Estimated by a model fitted to DFT

| compound | theory | remark | work of separation [J/m²] |
|---|---|---|---|
| A15 Nb$_{3}$Au(100) on top of cubic TiIr$_{3}$(110) | ML-estimated r2SCAN+rVV10 | - | 5.8 |
| cubic RbBr(100) on top of orthorhombic Sr$_{2}$SnS$_{4}$(010) | ML-estimated r2SCAN+rVV10 | - | 0.3 |
| Au(111) on LaGaO3(100) (orthorhombic perovskite structure) | ML-estimated r2SCAN+rVV10 | this method failed a lab check: a work of adhesion's change between two substrates | 0.8 |
| orthorhombic CaCl$_{2}$(010) on top of SiO$_{2}$(100) (P4$_{1}$2$_{1}$2) | ML-estimated r2SCAN+rVV10 | - | 1.6 |
| NiAl(110) coating on PtSi(011) | ML-estimated r2SCAN+rVV10 | this method has passed no lab check, and failed one on pairs that react | 2.4 |
| tetragonal PdHg(101) on top of tetragonal NbP(001) | ML-estimated r2SCAN+rVV10 | - | 3.2 |
| orthorhombic W$_{2}$C(010) on top of cubic Fe(110) | ML-estimated r2SCAN+rVV10 | - | 4.8 |
| R-3m Sb(0001) on R-3m Bi2Te2S(0001) | ML-estimated r2SCAN+rVV10 | this method failed a lab check: work of separation | 0.4 |